Estimates for ideal, clean interfaces

Pm-3m LaCd(111) on P4mm BaTiO3(100) | surrogate r2SCAN+rVV10 (remark: this method failed a lab check: work of separation) | work of separation per unit area 2.75 J/m²
ZrPtGe(001) (Pnma) grown on FePt(101) (P4/mmm) | surrogate r2SCAN+rVV10 | work of separation per unit area 3.41 J/m²
Hf2Ge(112) (I4/mcm) grown on LaZn5(0001) (P6/mmm) | surrogate r2SCAN+rVV10 | work of separation per unit area 3.55 J/m²
MgB2(0001) (P6/mmm) grown on MoP(10-10) (P-6m2) | surrogate r2SCAN+rVV10 | work of separation per unit area 2.89 J/m²
LaSeF(10-10) (P6_3/mmc) grown on Li2PdO2(011) (Immm) | surrogate r2SCAN+rVV10 | work of separation per unit area 0.37 J/m²
LiTl(110) (Pm-3m) grown on ZnSe(110) (F-43m) | surrogate r2SCAN+rVV10 (remark: this method failed a lab check: work of separation) | work of separation per unit area 0.73 J/m²
PtCoO2(01-12) (R-3m) grown on Pb(100) (Fm-3m) | surrogate r2SCAN+rVV10 | work of separation per unit area 1.39 J/m²
Sr(111) deposited on baddeleyite-type ZrO2(001) | surrogate r2SCAN+rVV10 (remark: this method failed a lab check: a work of adhesion's change between two substrates) | interface separation energy 1.41 J/m²
Gd2BiO2(001) (I4/mmm) grown on TaMoN(001) (P4/nmm) | surrogate r2SCAN+rVV10 | work of separation per unit area 2.28 J/m²
MgB2(10-11) (P6/mmm) grown on SnTe(111) (Fm-3m) | surrogate r2SCAN+rVV10 (remark: this method failed a lab check: work of separation) | work of separation per unit area 0.91 J/m²
P63/m Nb3S4(10-10) on C2/m Nb2Se(100) | surrogate r2SCAN+rVV10 | work of separation per unit area 2.21 J/m²
Ni3C(10-14) (R-3c) grown on HfMo2(111) (Fd-3m) | surrogate r2SCAN+rVV10 | work of separation per unit area 5.28 J/m²
TaTe2(20-1) (C2/m) grown on KLaO2(0001) (R-3m) | surrogate r2SCAN+rVV10 (remark: this method failed a lab check: work of separation) | work of separation per unit area 0.43 J/m²
AlNbO4(110) (C2/m) grown on K2S(110) (Fm-3m) | surrogate r2SCAN+rVV10 | work of separation per unit area 0.77 J/m²
Pd2B(010) (Pnnm) grown on ThSe(100) (Fm-3m) | surrogate r2SCAN+rVV10 | work of separation per unit area 2.02 J/m²
NbN(10-11) (P-6m2) grown on ScGe(001) (Cmcm) | surrogate r2SCAN+rVV10 | work of separation per unit area 2.55 J/m²
Fe4N(111) (Pm-3m) grown on Pd(111) (Fm-3m) | surrogate r2SCAN+rVV10 | work of separation per unit area 4.89 J/m²
Pm-3m Fe4N(110) on I-42m Cu2HgGeS4(001) | surrogate r2SCAN+rVV10 (remark: this method failed a lab check: work of separation) | work of separation per unit area 2 J/m²
P63/mmc Ti2AlC(0001) on Fm-3m ThO2(111) | surrogate r2SCAN+rVV10 (remark: this method failed a lab check: work of separation) | work of separation per unit area 1.96 J/m²
KHoS2(0001) (R-3m) grown on PbTiO3(100) (P4mm) | surrogate r2SCAN+rVV10 | work of separation per unit area 0.47 J/m²
TiH2(112) (I4/mmm) grown on MoO2(101) (P4_2/mnm) | surrogate r2SCAN+rVV10 | work of separation per unit area 2.35 J/m²
Pb(111) (Fm-3m) grown on YbSi2(11-20) (P6/mmm) | surrogate r2SCAN+rVV10 | work of separation per unit area 1.09 J/m²
P2/c YTaO4(010) on R3m InSe(0001) | surrogate r2SCAN+rVV10 | work of separation per unit area 0.31 J/m²
P(010) (Cmce) grown on SrTa2O6(100) (Pnma) | surrogate r2SCAN+rVV10 | work of separation per unit area 0.37 J/m²